Estimates, from a fitted model

Columns: ML-estimated highest optical mode frequency [cm^-1]; ML-estimated compression modulus [GPa]
SbSnH: 1301, 23.2
MgFe2As2: 301, 72
Rb4SrTeO6: 628, 51
RbAgB2: 1454, 29.1